| formula | symmetry | case | theory | remark | result |
|---|---|---|---|---|---|
| GeTiSe4 | P2/c | - | ML-r2SCAN meta-GGA | - | hole polaron binding energy 17.0 meV |
| intermetallic Ti4ZrAu3 | P4/mmm | - | ML-r2SCAN meta-GGA | probably metallic, and in good metals electrons carry most of the heat | amorphous limit of the lattice thermal conductivity 0.717 W m⁻¹ K⁻¹ |
| cesium sodium cobalt oxide (CsNaCoO3) | Cmcm | - | ML-r2SCAN+U | - | predicted minimum vertical gap between the valence and conduction bands 1.21 eV |
| Bi2Ca2ScO4W2 | I4/mmm | - | ML-r2SCAN+rVV10 | - | bare Drude plasma energy 3.48 eV |
| calcium magnesium molybdenum oxide (Ca3Mg2Mo5O20) | P4/mmm | nitrogen atom occupying an oxygen lattice site, at the chemical potential limit most favorable to the defect | ML-r2SCAN with HSE06 band edges | further charges may be stable | charge-state 0 formation energy (EF at the VB maximum) 3.49 eV |
| SrGa4Si2Sn3O14 | Fdd2 | - | ML-r2SCAN+rVV10 | - | Young's modulus (Y) 94 GPa |
| intermetallic Co4Rh5Pt | Amm2 | - | ML-r2SCAN meta-GGA | - | D(EF) with spin-orbit interaction 0.88 per eV per atom |
| intermetallic Mg17PdGa11 | Cm | - | ML-r2SCAN meta-GGA | - | ρλ along the worst axis 26.0 ×10⁻¹⁶ Ω m² |